Formula	Symmetry	System	Functional	Remark	Transition level below conduction band (0/-1) [eV]
YBS3O12	C2/c, No. 15	N substituting for O	ML-r2SCAN with HSE06 band edges	further charges may be stable	4.8